Values estimated by a neural network for known or invented materials

Q: What does ML-r2SCAN+rVV10 give for amorphous Ga39Sn23In19Si19 oxide (remark: a learned potential made the glass)?
A: The mass per unit volume is 5.32 g cm⁻³.

Q: What does ML-r²SCAN give for amorphous Sb49Te17Se34 (remark: a learned potential made the glass)?
A: The DC dielectric constant is 38.7.

Task: estimate the ML-r²SCAN result for hexagonal Er5Mg3(10-10) surface (space group P63/mcm).
Answer: vacuum work function 3.41 eV

Q: What does ML-r²SCAN give for tetragonal B2H8NaTl (space group P-4)?
A: The compression modulus is 14.8 GPa.

Task: estimate the ML model of the study of adsorption in HSE06+D4 (starting from r2SCAN's structures) result for orthorhombic BaN2Ti(010) surface (space group Cmce).
Answer: HSE06-D4 E_ad of O 0.74 eV

Q: What does ML-r²SCAN give for a ZrRu2 contact to F-terminated diamond(110)?
A: The γ_int is -3.22 J/m2.

Task: estimate the ML-HSE result for cubic Al4InKS8 (space group F-43m).
Answer: estimated band-gap energy 2.49 eV

Task: estimate the ML-DD-RSH-CAM result for a N monovacancy in orthorhombic BiF11N2Sb2Sr2 (space group Pna21) (remark: further charges may be stable).
Answer: (0/+) CTL above the VBM 4.53 eV